Approximate values from a learned model (not simulated directly):

ML-r2SCAN+rVV10 with HSE06 band edges run on monolayer ZrS3 on Co(10-10) (remark: this method failed a lab check) finished: E_c − E_F at the interface = 0.2 eV
ML-r2SCAN with HSE06's shift run on Nb-B-Zr-O glass (cation ratio Nb:B:Zr = 54:37:9) (remark: a learned potential made the glass; this method failed a lab check) finished: estimated Tauc optical gap = 4.3 eV
ML-r2SCAN+rVV10 run on Hf-Ca-Ti-O glass (cation ratio Hf:Ca:Ti = 63:27:10) (remark: a learned potential made the glass) finished: formation energy relative to the pure elements = -3.6 eV/atom
ML-r2SCAN+rVV10 run on rhombohedral RbNdO2(10-14)/P2Se3O10(100) (C2/c) interface (remark: this method failed a lab check) finished: ideal work of separation = 0.6 J m-2
ML-RPBE run on HfTa5Cu6(1 0 0) (space group Immm) finished: E_ads of OH (RPBE) = -1.7 eV
ML-r2SCAN+rVV10 run on BaSb2Te4 (space group P6_3mc) finished: E_form = -0.6 eV/atom
ML-r2SCAN run on Rb5Ga8Te12Rh10 (space group P3m1) finished: bulk modulus = 41 GPa
ML-HSE06+SOC run on In0.125Al0.1875Ga0.6875As0.5Sb0.5/Cd0.75Mg0.25Te on InP(110) (remark: this method failed a lab check) finished: conduction band offset ΔE_c (positive if lower in In0.125Al0.1875Ga0.6875As0.5Sb0.5) = 0.1 eV